Estimated by a model fitted to DFT

estimated r2SCAN+rVV10 run on R-3m Sb(0001) on P63/mmc VP(10-10) finished: work per unit area to separate the interface into two free surfaces = 0.67 J m-2
estimated r2SCAN+rVV10 run on CuZn(110) on Sc-ended ScB2(11−21) (aluminium diboride structure) (remark: this method has passed no lab check, and failed one on pairs that react) finished: reversible work per unit area to separate the interface into two free surfaces = 2.09 J m-2
estimated r2SCAN+rVV10 run on δ-Ni2Si(001)/orthorhombic Ta3N5(001) interface (remark: this method failed a lab check: work of separation) finished: work per unit area to separate the interface into two free surfaces = 2.57 J m-2
estimated r2SCAN+rVV10 run on P21 Te2O5(100) on Fm-3m Na2S(111) finished: work per unit area to separate the interface into two free surfaces = 1.29 J m-2
estimated r2SCAN+rVV10 run on hexagonal Be(0001)/orthorhombic Nb2B3(111) interface finished: work per unit area to separate the interface into two free surfaces = 3.27 J m-2
estimated r2SCAN+rVV10 run on Pd(001)/rutile-structured GeO2(100) stack (remark: this method failed a lab check: a work of adhesion's change between two substrates) finished: reversible work per unit area to separate the interface into two free surfaces = 0.79 J m-2
estimated r2SCAN+rVV10 run on tetragonal NbP(101)/rhombohedral SrNiF6(11-20) interface (remark: this method failed a lab check: work of separation) finished: work per unit area to separate the interface into two free surfaces = 3.06 J m-2
estimated r2SCAN+rVV10 run on pyrite-type PtAs2(110)/cubic MgAl2O4(110) interface finished: work per unit area to separate the interface into two free surfaces = 1.15 J m-2
estimated r2SCAN+rVV10 run on P-3m1 PtTe2(0001) on F-43m CdSe(110) (remark: this method failed a lab check: work of separation) finished: work per unit area to separate the interface into two free surfaces = 0.3 J m-2
estimated r2SCAN+rVV10 run on SiO2(101) [P41212]/rhombohedral CuAlO2(11-20) interface finished: work per unit area to separate the interface into two free surfaces = 1.41 J m-2
estimated r2SCAN+rVV10 run on rock-salt LiF(100)/zircon-type TaBO4(110) interface finished: work per unit area to separate the interface into two free surfaces = 0.58 J m-2
estimated r2SCAN+rVV10 run on hexagonal BaAg5(0001)/cubic Nb3Pt(110) interface finished: work per unit area to separate the interface into two free surfaces = 2.66 J m-2